These calculated values have been blurred a little, so none is exact

| crystal | symmetry | case | theory | remark | result |
|---|---|---|---|---|---|
| Ge | - | phosphorus–carbon defect pair (PGe–CGe) | approximate HSE06 | - | pairing energy for C_{Ge} (q = 0) + P_{Ge} (q = +1) + 2 e⁻ -> (C_{Ge}-P_{Ge}) (q = -1) (positive if bound) -0.33 eV |
| Si | - | nickel–arsenic defect pair (Niᵢ–As_{Si}) | approximate HSE06 | - | pairing energy for As_{Si} (q = +1) + Niᵢ (q = 0) -> (As_{Si}-Niᵢ) (q = +1) (positive if bound) -0.36 eV |
| wurtzite ZnO | P63mc | Ag on Zn's site next to a vacancy of O | approximate HSE06 | - | pairing energy for Ag_{Zn} (q = -1) + V_{O} (q = 0) -> (Ag_{Zn}-V_{O}) (q = -1) (positive if bound) 1.88 eV |
| hexagonal La₂O₃ | P3̄m1, no. 164 | strontium–nitrogen defect pair (SrLa–NO) | approximate HSE06 | the host may rearrange around N_O–Sr_La(+2); the host may rearrange around N_O(+3); N_O(+3) may not be converged | pairing energy for N_{O} (q = +3) + Sr_{La} (q = -1) -> (N_{O}-Sr_{La}) (q = +2) (positive if bound) 0.35 eV |
| sinoite (Si₂N₂O) | - | vacancy–carbon defect pair (VO–CN) | approximate HSE06 | - | pairing energy for Fermi level at the valence band maximum (positive if bound) 0 eV |
| ZnGaInO₄ | P2/m, no. 10 | hydrogen–hafnium defect pair (Hᵢ–Hf_{In}), ordered alloy structure | approximate HSE06 | - | pairing energy for Hf_{In} (q = +1) + Hᵢ (q = +1) -> (Hf_{In}-Hᵢ) (q = +2) (positive if bound) -0.03 eV |
| CuAu-I ordered In₀.₅Ga₀.₅As | P4̄m2, no. 115 | vacancy–beryllium defect pair (VGa–BeGa), ordered alloy structure | approximate HSE06 | Be_Ga–v_Ga(-1) can rearrange into a lower defect; Be_Ga–v_Ga can rearrange into a lower defect; v_Ga can rearrange into a lower defect | pairing energy for Be_{Ga} (q = -1) + V_{Ga} (q = -1) + h⁺ -> (Be_{Ga}-V_{Ga}) (q = -1) (positive if bound) 0 eV |
| ZrSiO4 | I41/amd | P on Si's site next to interstitial H | approximate HSE06 | - | pairing energy for Fermi level in the middle of the gap (positive if bound) -0.05 eV |
| cubic BAs | - | vacancy–silicon defect pair (VB–SiB) | approximate HSE06 | - | pairing energy for neutral defects (positive if bound) 1.65 eV |
| monoclinic Ga₂O₃ | - | hydrogen–beryllium defect pair (Hᵢ–Be_{Ga}) | approximate HSE06 | - | pairing energy for Be_{Ga} (q = 0) + Hᵢ (q = +1) -> (Be_{Ga}-Hᵢ) (q = +1) (positive if bound) 0.05 eV |
| rhombohedral AlLaO₃ | - | strontium–silicon defect pair (SrLa–SiAl) | approximate HSE06 | - | pairing energy for Si_{Al} (q = +1) + Sr_{La} (q = -1) -> (Si_{Al}-Sr_{La}) (q = 0) (positive if bound) -0.23 eV |
| GaN | - | zinc–carbon defect pair (ZnGa–CGa) | approximate HSE06 | - | pairing energy for C_{Ga} (q = +1) + Zn_{Ga} (q = -1) -> (C_{Ga}-Zn_{Ga}) (q = 0) (positive if bound) 1.06 eV |
| monoclinic HfO2 | P21/c | W on Hf's site next to interstitial O | approximate HSE06 | the host may rearrange around W_Hf–O_i(-3) | pairing energy for W_{Hf} (q = -1) + Oᵢ (q = -2) -> (W_{Hf}-Oᵢ) (q = -3) (positive if bound) -0.14 eV |
| zinc-blende CdTe | F-43m | Ga on Cd's site next to Na on Cd's site | approximate HSE06 | - | pairing energy for neutral defects (positive if bound) 1.53 eV |
| cubic diamond (C) | - | tin–magnesium defect pair (SnC–MgC) | approximate HSE06 | - | pairing energy for Mg_{C} (q = -2) + Sn_{C} (q = 0) -> (Mg_{C}-Sn_{C}) (q = -2) (positive if bound) -0.21 eV |
| 3C-SiC | F-43m | Al on Si's site next to C on Si's site | approximate HSE06 | Al_Si(0) may not be converged | pairing energy for Al_{Si} (q = 0) + C_{Si} (q = 0) + h⁺ -> (Al_{Si}-C_{Si}) (q = +1) (positive if bound) -0.22 eV |
| rutile SnO₂ | - | tantalum–aluminum defect pair (TaSn–AlSn) | approximate HSE06 | - | pairing energy for Fermi level in the middle of the gap (positive if bound) 0.56 eV |
| alpha-quartz SiO₂ | - | fluorine–arsenic defect pair (Fᵢ–As_{Si}) | approximate HSE06 | F_i can rearrange into a lower defect | pairing energy for As_{Si} (q = +1) + Fᵢ (q = -1) -> (As_{Si}-Fᵢ) (q = 0) (positive if bound) 1.98 eV |
| α-Al₂O₃ | R3̄c, no. 167 | calcium–carbon defect pair (CaAl–CAl) | approximate HSE06 | the host may rearrange around C_Al(-2) | pairing energy for C_{Al} (q = -2) + Ca_{Al} (q = -1) -> (C_{Al}-Ca_{Al}) (q = -3) (positive if bound) 0.08 eV |
| AlN | - | carbon–boron defect pair (CN–BAl) | approximate HSE06 | - | pairing energy for B_{Al} (q = +1) + C_{N} (q = +1) -> (B_{Al}-C_{N}) (q = +2) (positive if bound) 1.68 eV |
| MgO | - | hydrogen–titanium defect pair (Hᵢ–Ti_{Mg}) | approximate HSE06 | - | pairing energy for neutral defects (positive if bound) 3.02 eV |
| baddeleyite (ZrO₂) | - | nitrogen–calcium defect pair (NO–CaZr) | approximate HSE06 | the host may rearrange around Ca_Zr–N_O(0) | pairing energy for Ca_{Zr} (q = -2) + N_{O} (q = +2) -> (Ca_{Zr}-N_{O}) (q = 0) (positive if bound) 0.84 eV |
| ordered Hf₀.₅Zr₀.₅O₂ | Pc, no. 7 | yttrium–gallium defect pair (YHf–GaHf), ordered alloy structure | approximate HSE06 | - | pairing energy for Ga_{Hf} (q = 0) + Y_{Hf} (q = -1) -> (Ga_{Hf}-Y_{Hf}) (q = -1) (positive if bound) 0.08 eV |
| zinc-blende Si₀.₅Ge₀.₅ | F4̄3m, no. 216 | vacancy–boron defect pair (VGe–BSi), ordered alloy structure | approximate HSE06 | B_Si–v_Ge(-2) can rearrange into a lower defect; B_Si(-1) can rearrange into a lower defect; v_Ge(-1) can rearrange into a lower defect | pairing energy for B_{Si} (q = -1) + V_{Ge} (q = -1) -> (B_{Si}-V_{Ge}) (q = -2) (positive if bound) -0.76 eV |
| CaF₂ | Fm3̄m, no. 225 | oxygen–lanthanum defect pair (OF–LaCa) | approximate HSE06 | the host may rearrange around La_Ca–O_F(-2); the host may rearrange around La_Ca(-1) | pairing energy for La_{Ca} (q = -1) + O_{F} (q = -1) -> (La_{Ca}-O_{F}) (q = -2) (positive if bound) 0.12 eV |
| 2H-WS2 | P63/mmc | Cl on S's site next to Mo on W's site | approximate HSE06 | - | pairing energy for Cl_{S} (q = +1) + Mo_{W} (q = 0) -> (Cl_{S}-Mo_{W}) (q = +1) (positive if bound) -0.07 eV |
| tetragonal TiSrO₃ | I4/mcm, no. 140 | hydrogen–lanthanum defect pair (Hᵢ–La_{Sr}) | approximate HSE06 | sensitive to the host's soft mode; the perfect host can distort, which the reference lacks | pairing energy for La_{Sr} (q = +1) + Hᵢ (q = +1) -> (La_{Sr}-Hᵢ) (q = +2) (positive if bound) -0.01 eV |